# Predictions of a model fitted to DFT for known or invented materials

amorphous Se0.54Si0.25Te0.12Ga0.09
functional: ML-r2SCAN+D3
remark: a learned potential made the glass
predicted electronic band gap ignoring tail states: 1.90 eV

β-Al0.5In0.5GaO3/β-Ga2O3, coherently strained to (−201)-oriented β-Al1.5Ga0.5O3
functional: an ML model of a dielectric-dependent hybrid + spin-orbit coupling
remark: this method failed a lab check
valence band offset of β-Al0.5In0.5GaO3 with respect to β-Ga2O3: 0.48 eV